Estimates, from a fitted model

For each compound: ML-estimated fundamental band gap [electron volts]; ML-estimated highest optical phonon frequency [cm⁻¹]; ML-estimated linear thermal expansion coefficient [10⁻⁶ K⁻¹]; ML-estimated formation enthalpy [eV/atom]; ML-estimated Youngs modulus [gigapascals]
CoCr1.94Ag0.06O4 2.75, 690, 7.3, -2.10, 195
TlBi3PbS6 0.79, 270, 16, -0.38, 52
PN2 3.71, 1300, 6.7, -0.05, 307
CsLu2Cu3S5 2.18, 330, 15, -1.40, 81
Cu3Sb4Er3 0.30, 210, 14, -0.77, 122
Ta2Pb3Se9 0.91, 250, 15, -0.64, 38.8
NaMg0.9Zn0.1H3 4.53, 1400, 25, -0.26, 65
Er2Se2O 2.22, 420, 12, -2.75, 102